compound & theory & VBM of Bi2TeO5 relative to BaSnF6 [eV] \\
\hline
Aem2 Bi2TeO5(100) on R-3 BaSnF6(01-12), fit 4 & ML-r2SCAN+rVV10 with HSE06 band edges & 4.52 \\